Surrogate-model predictions

According to surrogate r2SCAN+rVV10, tetragonal Pd4Se(110) covered by orthorhombic BaAg2(011) has an interface separation energy of 2.4 J/m2.

At the surrogate r2SCAN+rVV10 level, P63/mmc Sr(10-10) on P63/mmc NiSb(10-11) shows an interface separation energy of 2 J/m2.

According to surrogate r2SCAN+rVV10, cubic Mo3Ge(110) covered by tetragonal TiGa3(101) has an interface separation energy of 4.3 J/m2.

According to surrogate r2SCAN+rVV10, Pnma Ru4Si3(001) on P-3m1 TiTe2(0001) has an interface separation energy of 1.1 J/m2.

According to surrogate r2SCAN+rVV10, rock-salt KI(100) covered by cubic HfC(100) (remark: this method failed a lab check: work of separation) has an interface separation energy of 0.3 J/m2.

According to surrogate r2SCAN+rVV10, Cu3Au-type PaIr3(100) covered by hexagonal Be(10-11) has an interface separation energy of 5.1 J/m2.

According to surrogate r2SCAN+rVV10, rhombohedral Sb2Te2Se(0001) covered by cubic Yb(111) (remark: this method failed a lab check: work of separation) has an interface separation energy of 1.7 J/m2.

At the surrogate r2SCAN+rVV10 level, monoclinic TiS3(001) covered by tetragonal RbAlF4(001) shows an interface separation energy of 0.1 J/m2.